To the reader: each result here is what a machine-learned model estimates the named functional would give, not a calculation or measurement. Some random noise has been added.

We report the surrogate r2SCAN best-site segregation energy for interstitial Fe at the junction of CaSi and Ge(110) (remark: an idealized interface) as about -1.01 eV.
The surrogate r2SCAN data give the interface segregation energy for B substituting for Si at the interface of Si(110) with an overlayer of YPt2 (remark: an idealized interface) as -0.9 eV.
Our surrogate r2SCAN estimate of the best-site segregation energy for one Al atom in an interstitial position located at the Si(110)/YZn3 (relaxed from COD 2106397) boundary (remark: an idealized interface) is -2.3 eV.
What does surrogate r2SCAN give for the interface segregation energy (lowest-energy interface site minus semiconductor bulk site) of an interface between YIn and Si(111) containing a single F interstitial (remark: an idealized interface)? -3.2 eV.
Applied to an interstitial Fe atom at the interface of Si(001) with an overlayer of amorphous Al0.6Si0.4O1.7 (remark: an idealized interface; a learned potential made the glass), surrogate r2SCAN gives the segregation energy (best interface site versus semiconductor bulk, negative values favour pile-up) as 0.4 eV.
What does surrogate r2SCAN give for the segregation energy (minimum dopant energy over interface sites minus its energy within the semiconductor) of interstitial Nb at the junction of Ni2Ge and Ge(001) (remark: an idealized interface)? -2.87 eV.
